A fitted model's guesses:

* Ba2ScWO6 (Fm-3m, no. 225): ML-r2SCAN meta-GGA predicted energy band gap 0.00 eV
* InAlSb (In content 25%)/In0.6875Al0.3125P0.5Sb0.5 heterostructure, pseudomorphic on GaSb(001): ML-HSE06 + spin-orbit coupling (remark: this method failed a lab check) conduction-band edge of In0.6875Al0.3125P0.5Sb0.5 above that of In0.25Al0.75Sb -0.51 eV
* Ti3Pt4Bi2Sb2 (I-42m, no. 121): ML-r2SCAN meta-GGA effective mass of electrons 0.70 m_0
* AgPt2TeS2 (C2/m), (001) surface: ML-r2SCAN+rVV10 valence band maximum below the vacuum level 4.89 eV
* AgTaF6(001) on top of TiSi(001): ML-r2SCAN+rVV10 (remark: this method failed a lab check) interface separation energy 1.30 J/m²
* Pd2TaGe (I4/mmm, no. 139): ML-r2SCAN meta-GGA formation energy from the elements -0.25 eV/atom
* NbGaSi (Cmcm, no. 63): ML-r2SCAN meta-GGA (remark: without LO-TO splitting) highest phonon wavenumber at q = 0 (without LO–TO splitting) 377 cm⁻¹
* Bi2MoO6 (P21), interstitial O: ML-r2SCAN with HSE06 band edges (remark: further charges may be stable) (+/0) charge transition level above the VBM 1.14 eV
* InGaAs (In content 87.5%)/In0.125Al0.625Ga0.25As0.5Sb0.5 heterostructure, pseudomorphic on InP(001): ML-HSE06 + spin-orbit coupling (remark: this method failed a lab check) valence-band edge of In0.875Ga0.125As above that of In0.125Al0.625Ga0.25As0.5Sb0.5 -0.06 eV
* HfSe3(101)/LaOF(001) interface: ML-r2SCAN+rVV10 with HSE06 band edges valence-band edge of HfSe3 above that of LaOF 2.45 eV
* interface between Cu3Au(111) and rock salt-structured VC(110): ML-r2SCAN+rVV10 (remark: this method failed a lab check) work of interfacial separation per unit area 3.28 J/m²
* C10H6N2O4 (P-1, no. 2), F replacing O: ML-DD-RSH-CAM (remark: further charges may be stable) (0/-) charge transition level above the VBM 3.17 eV